Estimates from a network trained on simulations for possibly hypothetical materials

## amorphous Ni32P36Ta20Si12
ML-r2SCAN results
remark: a learned potential made the glass
dens.: 8.4 g/cm3